Estimated by a model fitted to DFT

FeNi$_3$ (110) [Pm$\bar{3}$m]/NbIr (101) [P4/mmm] junction
functional: ML-predicted r²SCAN+rVV10
work of separation: 4.89 J/m²

Al(001) on NiSi2(110) (fluorite structure)
functional: ML-predicted r²SCAN+rVV10
remark: this method has passed no lab check, and failed one on pairs that react
work of separation: 2.09 J/m²

R-3m NaInSe2(10-14) on P63/mmc WS2(0001)
functional: ML-predicted r²SCAN+rVV10
work of separation: 0.28 J/m²

P63/mmc Lu(0001) on I-42d AgAlSe2(101)
functional: ML-predicted r²SCAN+rVV10
remark: this method failed a lab check: work of separation
work of separation: 2.3 J/m²

Pm-3m YPd3(110) on Pna21 BiInO3(100)
functional: ML-predicted r²SCAN+rVV10
remark: this method failed a lab check: work of separation
work of separation: 2.18 J/m²

ZrSiO$_4$ (100) [I4$_1$/amd]/CsPbCl$_3$ (100) [Pm$\bar{3}$m] junction
functional: ML-predicted r²SCAN+rVV10
work of separation: 0.89 J/m²

AlN (11$\bar{2}$0) (wurtzite type)–Al$_3$Sc (111) interface
functional: ML-predicted r²SCAN+rVV10
remark: this method failed its lab check
work of separation: 2.06 J/m²

Os (10$\bar{1}$0) [P6$_3$/mmc]/Er (10$\bar{1}$1) [P6$_3$/mmc] junction
functional: ML-predicted r²SCAN+rVV10
work of separation: 4.54 J/m²

Al$_2$SiO$_5$ (001) (andalusite type)–Mg (0001) interface
functional: ML-predicted r²SCAN+rVV10
remark: this method failed a lab check: a work of adhesion's change between two substrates
work of separation: 0.77 J/m²

BAs (110) [F$\bar{4}$3m]/Lu$_2$Si$_2$O$_7$ (010) [C2/m] junction
functional: ML-predicted r²SCAN+rVV10
work of separation: 0.44 J/m²

LuMg (111) [Pm$\bar{3}$m]/SiC (111)B [F$\bar{4}$3m] junction
functional: ML-predicted r²SCAN+rVV10
remark: this method failed a lab check: work of separation
work of separation: 3.78 J/m²

Fm-3m Ni(111) on Pm-3n V3Sb(110)
functional: ML-predicted r²SCAN+rVV10
work of separation: 4.68 J/m²